{"formula": "Ba2PdPtSe2Sr2", "sg": "P3, No. 143", "case": "missing Pd atom, in the growth limit that most favours this defect", "xc": "ML-r²SCAN with HSE06 band edges", "remark": "further charges may be stable", "formation energy with Fermi level in mid gap [eV]": 0.26}
{"formula": "Al5As9Be2Si2", "sg": "C2, No. 5", "case": "Mo replacing Si", "xc": "an ML model of the study of a defect (r²SCAN, against HSE06's band edges)", "remark": "further charges may be stable", "defect's formation energy in mid-gap, under the growth that favours it [eV]": 2.24}
{"formula": "Al2As6Ba3Sr3", "sg": "P-1, No. 2", "case": "interstitial Ba, in the growth limit that most favours this defect", "xc": "ML-r²SCAN+rVV10 with HSE06 band edges", "remark": "further charges may be stable", "formation energy with Fermi level in mid gap [eV]": 2.57}
{"formula": "AgIn3La6Se14", "sg": "P3, No. 143", "case": "missing Ag atom, in the growth limit that most favours this defect", "xc": "ML-r²SCAN with HSE06 band edges", "remark": "further charges may be stable", "formation energy with Fermi level in mid gap [eV]": -0.04}